# Approximate values from a learned model

Crystal	Space group	Theory	Formation energy [eV per atom]
Ru₃Ni₃Co₃Nb₂Ta	Pm	ML-r2SCAN	-0.2